Rough figures, taken from calculations and perturbed at random

{"compound": "InGaZnO4", "space_group": "P2/m", "system": "Al on Ga's site next to a vacancy of O, an ordered alloy", "method": "approximate HSE06", "binding energy (positive if they attract) (Al_Ga(0) + v_O(0) → Al_Ga–v_O(0)) [eV]": -0.22}
{"compound": "β-Ga2O3", "system": "Ti_Ga substitutional defect and the C_O substitutional defect on neighbouring sites", "method": "approximate HSE06", "remark": "C_O–Ti_Ga(+6) has rearranged away from the named sites; C_O–Ti_Ga(+6) may not be converged; the host may rearrange around C_O–Ti_Ga(+6); C_O(+5) may not be converged", "energy lowering upon pairing, C_O(+5) + Ti_Ga(+1) → C_O–Ti_Ga(+6) [eV]": -1.05}